Predictions of a model fitted to DFT for possibly hypothetical materials.

compound & space group & system & method & remark & result \\
\hline
B18H12 & C2/c & - & ML-r2SCAN+rVV10 & - & predicted bandgap 4.38 eV \\
fcc rhodium metal & - & isolated Hf solute atom & ML-r2SCAN & - & heat of solution ΔH$_{sol}$ from the pure element -2.62 eV \\
sodium monophosphide & P2$_{1}$2$_{1}$2$_{1}$ & germanium-on-phosphorus substitution (GeP) & ML-HSE06 & further charges may be stable & charge-state transition level (+1/0) referenced to the VBM 0.17 eV \\
RhSbP & P21/c & Ge on P's site & ML-r2SCAN with HSE06 band edges & further charges may be stable & charge-state transition level (0/-1) referenced to the VBM 0.00 eV \\
film of largely disordered CaTi on a-HfO$_{2}$, with 7 O/nm² at the interface & - & - & ML-r2SCAN & a learned potential made the glass; this method failed a lab check & metal gate effective work function 3.33 eV \\
LiAgV$_{2}$O$_{4}$F$_{4}$ & P2/c & - & ML-r2SCAN & - & ε$_{s}$ 14.3 \\
interface of InGaP (In content 50%) with Al$_{0.75}$Ga$_{0.25}$As$_{0.875}$Sb$_{0.125}$, strained to GaAs (001) & - & - & ML-HSE06+SOC & this method failed a lab check & conduction band offset E$_{c}$(Al$_{0.75}$Ga$_{0.25}$As$_{0.875}$Sb$_{0.125}$) − E$_{c}$(In$_{0.5}$Ga$_{0.5}$P) 0.04 eV \\
interface of Hg$_{0.125}$Zn$_{0.8125}$Mg$_{0.0625}$Se with AlAsP (P content 25%), strained to GaAs (001) & - & - & ML-HSE06+SOC & this method failed a lab check & valence band offset E$_{v}$(Hg$_{0.125}$Zn$_{0.8125}$Mg$_{0.0625}$Se) − E$_{v}$(AlAs$_{0.75}$P$_{0.25}$) -0.21 eV \\
MgHf$_{3}$N$_{4}$ & I4/mmm & (100)-oriented surface & ML-r2SCAN & - & electron work function 1.92 eV \\
Sb3PtSe & R-3m & (10-17) surface & ML-r2SCAN & - & OH adsorption energy (r2SCAN) 0.02 eV \\
Sc$_{4}$IrCu$_{3}$ & R-3m & Sc_Cu + Cu_Sc antisite pair, charge: 0 & ML-r2SCAN & - & swap energy ΔE$_{swap}$ for two nearby atoms 1.62 eV \\
Ta2NbC3 & Immm & (110) surface & ML-r2SCAN & - & electron work function 3.53 eV \\
Tm$_{3}$B$_{5}$O$_{12}$ & Pmna & chlorine-on-oxygen substitution (ClO), in the growth that favours it most & ML-r2SCAN with HSE06 band edges & further charges may be stable & defect formation energy E^f for a mid-gap Fermi level 2.64 eV \\
amorphous Ti0.9Al0.1O1.95 on InGaSb2 & - & - & ML-r2SCAN with hybrid band edges & a learned potential made the glass; this method failed a lab check & ΔE$_{c}$ (Ti$_{0.9}$Al$_{0.1}$O$_{1.95}$ minus InGaSb$_{2}$) 1.47 eV \\
Mn$_{3}$Al$_{2}$Si$_{3}$ & P6$_{3}$/mcm & - & ML-r2SCAN, quasi-harmonic to first order & - & r²SCAN orientation-averaged coefficient of linear thermal expansion at 300 K 11.5 ppm/K \\
NiZn on GaN(0001) & - & - & ML-r2SCAN with HSE06 band edges & this method failed a lab check & electron barrier height 1.04 eV \\
amorphous gallium scandium oxynitride (Ga$_{0.5}$Sc$_{0.5}$O$_{0.965}$N$_{0.357}$) & - & - & an ML model of a learned potential & - & density ρ 4.20 g/cm³ \\
AsOF & Pnma & oxygen antisite on the fluorine site (OF), in the growth that favours it most & ML-r2SCAN+rVV10 with HSE06 band edges & further charges may be stable & defect formation energy E^f for a mid-gap Fermi level 0.14 eV \\
a-Se$_{0.72}$As$_{0.22}$Te$_{0.06}$ & - & - & ML-r2SCAN+rVV10 & a learned potential made the glass & E 13.7 GPa \\
CuCa$_{2}$O$_{3}$ & C2/m & (001)-oriented surface, from the bulk band edges & ML-r2SCAN & - & E$_{vac}$ − E$_{VBM}$ 3.14 eV \\
ZnZrN$_{2}$ & C2/c & - & ML-r2SCAN & - & bulk elastic modulus 177 GPa \\
IrSr on amorphous Al2O3 with 7 O/nm² between them & - & - & ML-r2SCAN & a learned potential made the glass & W$_{sep}$ (unrelaxed) 2.18 J/m² \\
KAlSnS$_{4}$ & Pm & (100)-oriented surface & ML-r2SCAN & - & surface energy γ 0.18 J/m² \\
Sr$_{2}$PdRh & Fm-3m & - & ML-r2SCAN & - & formation energy per atom -0.29 eV/atom \\